Calculated results with some random noise added

{"compound": "HfO2", "space_group": "Pca21", "system": "Ti_Hf-Y_Hf complex", "method": "approximate HSE06", "binding energy (positive if they attract) (Fermi level at mid-gap) [eV]": -0.13}